Q: What does ML-DFT (r2SCAN) give for amorphous Fe$_{0.48}$Co$_{0.36}$Zr$_{0.16}$ (remark: a learned potential made the glass; the modulus is about 15% above a fully relaxed glass's)?
A: The Young's modulus is 135 GPa.

Q: What does ML-r2SCAN+rVV10 give for amorphous Hf92Al8 oxide (remark: a learned potential made the glass)?
A: The Young's modulus is 153 GPa.

Task: estimate the ML-r2SCAN+rVV10 result for amorphous aluminum gallium oxynitride (Ga/(Al+Ga) = 0.4, N/(N+O) = 0.36) (remark: a learned potential made the glass).
Answer: Young's modulus 161 GPa

Q: What does ML-r2SCAN+rVV10 give for amorphous Co52Hf32Zr16 oxide (remark: a learned potential made the glass)?
A: The Young's modulus is 124 GPa.

Task: estimate the ML-DFT (r2SCAN) result for amorphous Ni$_{0.76}$Te$_{0.24}$ (remark: a learned potential made the glass; the modulus is about 15% above a fully relaxed glass's).
Answer: Young's modulus 68 GPa

Task: estimate the ML-r2SCAN+rVV10 result for amorphous boron silicon oxynitride (Si/(B+Si) = 0.48, N/(N+O) = 0.11) (remark: a learned potential made the glass).
Answer: Young's modulus 49.1 GPa

Task: estimate the ML-r2SCAN+rVV10 result for amorphous Ge$_{0.39}$In$_{0.3}$S$_{0.17}$Te$_{0.14}$ (remark: a learned potential made the glass).
Answer: Young's modulus 45.9 GPa

Task: estimate the ML-r2SCAN+rVV10 result for amorphous Nb37Cu30Al24Ta9 oxide (remark: a learned potential made the glass).
Answer: Young's modulus 88 GPa